Values estimated by a neural network for known or invented materials.

ML-r2SCAN+rVV10 predicts that triclinic Fe10H11Ti3OS (P-1, triclinic) has a formation energy per atom of -0.3 eV per atom.
ML-DFT (r2SCAN) gives cubic V2LaNaO6 (Fm-3m, cubic) a formation energy per atom of -2.9 eV per atom.